{"formula": "PtRu7", "sg": "P4/mmm", "xc": "ML-DFT (r2SCAN)", "K_0 [GPa]": 330}
{"formula": "In0.8Ta0.2O1.7/Ge gate stack", "xc": "ML-r2SCAN with hybrid band edges", "remark": "a learned potential made the glass; this method failed a lab check", "conduction band offset (barrier for electrons) [eV]": -0.1}
{"formula": "Ni2Se3 (nickel selenide)", "sg": "P63/mmc, No. 194", "case": "Se interstitial migration, path: the easiest", "xc": "ML-r2SCAN+rVV10 on a learned potential's paths", "E_mig [eV]": 0.4}
{"formula": "Rb6SSn8", "sg": "Pnnm, No. 58", "xc": "ML-hybrid DFT (HSE06)", "predicted bandgap [eV]": 1.2}
{"formula": "Ni(001) deposited on scheelite-structured CaWO4(112)", "xc": "ML-r2SCAN+rVV10", "remark": "this method failed a lab check", "work of separation [J m-2]": 1.0}
{"formula": "Pnma NiSi(001) on I4/mmm Sm2O2Te(103)", "xc": "ML-r2SCAN+rVV10 with HSE06 band edges", "remark": "this method failed a lab check; 4f levels left out", "electron Schottky barrier [eV]": 0.6}
{"formula": "CsSnSe3", "sg": "P-1", "case": "Sb on Se's site", "xc": "ML-hybrid DFT (HSE06)", "remark": "further charges may be stable", "acceptor ionization energy (0/-) [eV]": 1.5}
{"formula": "Cu4RhSi (copper rhodium silicide)", "sg": "P4/mcc, No. 124", "xc": "ML-DFT (PBEsol)", "electrical resistivity at 300 K [μΩ·cm]": 10}